hexagonal ZnS(10-10) [4H polytype] deposited on cubic RuSi(100); ML-r2SCAN+rVV10 (remark: this method failed a lab check); ideal work of separation (W_sep) 1.40 J/m2
tetragonal V5Si3(110) deposited on tetragonal Pb2ZrTiO6(100) [perovskite (110)]; ML-r2SCAN+rVV10 (remark: this method failed a lab check); ideal work of separation (W_sep) 2.78 J/m2
Pnnm RuP2(010) on P-3m1 CaMg2Sb2(0001); ML-r2SCAN+rVV10 (remark: this method failed a lab check); ideal work of separation (W_sep) 1.00 J/m2
cementite-type Cr3C(010) deposited on cubic Pd13Te3(111); ML-r2SCAN+rVV10 (remark: this method failed a lab check); ideal work of separation (W_sep) 4.64 J/m2